Estimates from a network trained on simulations for possibly hypothetical materials (not simulated directly)

ML-HSE run on tetragonal copper aluminum sulfide (CuAlS2) in I-42d, Mn substituting for Al (remark: further charges may be stable) finished: transition level above valence band (0/-1) = 0.62 eV